Values estimated by a neural network (not first-principles results):

Calculations on a ZrPtGe (100)/InGaZnO4 (11-20) stack with ML-r²SCAN+rVV10 with HSE06 band edges (remark: this method failed a lab check) yield an E_c − E_F at the interface of -0.13 eV. Calculations on Ta3Ir2PtAl2Sb (space group I-4m2) with ML-r2SCAN yield a G of 91 GPa.